Estimates, from a fitted model

# ML-estimated volume per atom [Å³]; ML-estimated bulk modulus [GPa]; ML-estimated θ_D [K]; ML-estimated formation enthalpy [eV/atom]
Cr3HgF11 is 12.8 42.6 316 -2.65
LiMnGa2P3H4O14 is 10.3 73 493 -2.16
TaPt is 16.0 263 302 -0.65
GaMgYSe4 is 25 52 244 -1.44
Pr4MgRe is 29 46.3 170 -0.09
Tb2Mn2TlO7 is 12.5 151 382 -2.67
Li4H18Co3V4O24 is 9.3 45.2 441 -1.57
O5H6N4BrCl is 11.8 13.2 238 -0.15
Ga2MnH16S4C4O4 is 11.7 17.5 283 -0.58
rhombohedral PrFe3(AuO3)4 (R32) is 12.2 152 329 -1.21
Al3Sb5O12 is 14.9 50.0 331 -2.21
NaGa1.9P0.1Au4 is 18.3 90 162 -0.27
Cs2NiFeF7 is 16.9 41.7 272 -2.71
Tb3Sc2 is 29 44.4 204 -0.09
Y2Ni3In9 is 21 81 260 -0.42
orthorhombic Na3Al6ClO10 (P212121) is 13.9 73 534 -3.08
K5P2Ir (P63/mmc) is 31 22.0 193 -0.42
Ta6MnCd8H12I9O8 is 20 27.1 159 -0.92
CsFeSO4F is 16.1 37.7 297 -2.00
Nd3BMnO7 is 13.0 133 401 -3.33
DySiAu2 is 18.7 120 197 -0.72
Ba3Y2Co2NiO10 is 14.0 119 374 -2.66
V2CoH9C2NO7 is 9.1 45.7 421 -1.15
C19H16B2O4 is 10.2 11.4 292 -0.17
KNi4Sb3O12 is 11.8 142 478 -1.58
SrMnSbF is 23 47.7 252 -1.95
Yb2MnS4 is 23 70 252 -1.81
ReBe12 is 8.5 155 835 -0.12
Nd1.9Ho0.1O3 is 16.2 136 367 -3.74
Tl2FeSnTe4 is 31 22.3 137 -0.26
Ba2Ti2Cr4Fe2O is 18.7 69 271 -0.38
Pr3Si2Te8I is 32 33.8 170 -1.04